Estimates for ideal, clean interfaces

formula, theory, remark, result
K3As (0001) grown on Ta3N5 (110), surrogate r2SCAN+rVV10, -, work per unit area to separate the interface into two free surfaces 0.84 J m⁻²
Pd13Te3 (100) grown on Al (100), surrogate r2SCAN+rVV10, -, work per unit area to separate the interface into two free surfaces 4.03 J m⁻²
TiB (210) grown on Rb2O (111), surrogate r2SCAN+rVV10, this method failed a lab check: work of separation, work per unit area to separate the interface into two free surfaces 0.59 J m⁻²
Pt3Sn (111) deposited on LaOBr (001), surrogate r2SCAN+rVV10, this method failed a lab check: a work of adhesion's change between two substrates, reversible work per unit area to separate the interface into two free surfaces 0.43 J m⁻²
Cu2SnTe3 (101) grown on Nb3Ge (111), surrogate r2SCAN+rVV10, -, work per unit area to separate the interface into two free surfaces 2.85 J m⁻²
Ti2C (100) grown on TaNi3 (010), surrogate r2SCAN+rVV10, -, work per unit area to separate the interface into two free surfaces 5.12 J m⁻²
P63mc BeO(10-10) on P63/mmc LaSeF(10-10), surrogate r2SCAN+rVV10, -, work per unit area to separate the interface into two free surfaces 1.03 J m⁻²
TiN (001) deposited on WO2 (111), surrogate r2SCAN+rVV10, "this method has passed no lab check, and failed one on pairs that react", reversible work per unit area to separate the interface into two free surfaces 1.68 J m⁻²
Ni (111) grown on hexagonal YSi2 (10-10), surrogate r2SCAN+rVV10, -, work per unit area to separate the interface into two free surfaces 3.47 J m⁻²
NaErS2 (10-14) grown on CsPbCl3 (110), surrogate r2SCAN+rVV10, -, work per unit area to separate the interface into two free surfaces 0.44 J m⁻²
Au (110) grown on Sr2NI (0001), surrogate r2SCAN+rVV10, this method failed a lab check: work of separation, work per unit area to separate the interface into two free surfaces 0.4 J m⁻²
TiN (100) grown on LiGa (111), surrogate r2SCAN+rVV10, -, work per unit area to separate the interface into two free surfaces 1.16 J m⁻²